Output of a DFT surrogate for possibly hypothetical materials

compound, symmetry, case, theory, remark, result
"silicon titanium magnesium oxynitride glass (Ti/(Si+Ti+Mg) = 0.07, Mg/(Si+Ti+Mg) = 0.03, N/(N+O) = 0.21)", -, -, ML-hybrid DFT (HSE06), a learned potential made the glass, estimated gap with tail states 3.47 eV
"P42/mnm IrO2(110) on Pnma CaTiO3(010), fit 4", -, -, ML-r²SCAN+rVV10 with HSE06 band edges, this method failed a lab check, electron barrier 1.48 eV
BaGe₂, Pc, "vacant germanium site, at the defect's most favorable μ limit", ML-r²SCAN+rVV10 with HSE06 band edges, further charges may be stable, formation energy with Fermi level in mid gap 0.77 eV
CaGaAlO₄, Imma, (0 0 1) surface, ML-DFT (r2SCAN), -, surface energy 0.87 J/m2
PtS₂, R3̄m, arsenic-for-sulfur substitution, ML-r²SCAN+rVV10 with HSE06 band edges, further charges may be stable, transition level above valence band (+1/0) 0.29 eV
Sr3Pt4Zn7, C2/m, -, ML-DFT (r2SCAN), -, estimated band gap 0.00 eV
LiNaAu₂Ti₂O₆, C2, -, ML-DFT (r2SCAN), -, bulk modulus 118 GPa
Ti₆Zn₄InGa₂Sn, P4/mmm, -, ML-DFT (r2SCAN), -, shear modulus 67 GPa